Estimates for ideal, clean interfaces

Crystal, Method, Remark, W_sep [J m-2]
Y2C (0001) on top of NbIr (101), ML-r2SCAN+rVV10, -, 3.12
YB4 (100) on top of CaAgP (0001), ML-r2SCAN+rVV10, this method failed a lab check: work of separation, 1.66